Estimates, from a fitted model

For each compound: ML-estimated volume per atom [Å³]; ML-estimated Debye temperature θ_D [kelvin]; ML-estimated thermal conductivity [W/(m K)]; ML-estimated heat of formation [eV/at.]; ML-estimated compression modulus [gigapascals]
NaSc1.32Sb0.68O4 = 11.78 560 3.96 -2.84 130
W₂As₂ZnO₁₂ = 13.01 360 2.54 -1.82 74
C₂₆H₁₂Cl₄FeTe₁₄ = 18.11 180 2.45 0.27 13
CsPrTa₂O₇ = 15.29 340 1.39 -3.18 90
RbTaTiO₅ = 14.61 410 1.78 -3.04 100
As3O4 = 16.25 240 2.58 -1.34 17
Al6H8N2O9F2 (P21/c) = 8.41 710 3.81 -2.32 80
KYTe₂ = 35.0 200 2.20 -1.61 30
Li3Sb5O14 = 10.94 520 7.7 -1.81 130
Tl₂Fe₂Mo₃O₁₂ = 16.49 240 1.70 -1.74 35
SrLu₂Te₄ (Pnma) = 32.8 180 1.19 -1.63 43
La₂Te₂.₇S₀.₃ = 32.6 200 0.87 -1.86 54
SrTe(H2N)2 (P21) = 14.46 240 1.83 -0.49 22
SbH9SCl4F3 = 15.18 180 0.84 -0.87 10
ZrISb = 31.6 170 2.45 -0.87 27
InScO3 = 12.48 510 13.5 -2.92 180
GdLiO₁₂P₄ = 12.40 460 2.78 -2.80 68
Ag₂InScTe₄ = 30.3 160 0.68 -0.57 36
CsLi0.12K1.88AuO2 = 24.2 170 0.68 -1.23 28
Na10SnNi2Cl2O10 = 14.12 390 1.69 -1.68 53
LaVSe₂O₈ (P2₁/m) = 13.87 330 1.41 -2.02 56
NaLaTa₂O₇ (P4/mmm) = 13.72 390 1.89 -3.18 100
TeH6C2S0.9O0.1Cl4 = 16.68 180 1.15 -0.31 9
LiNbCuO₄ = 10.62 490 2.63 -2.23 110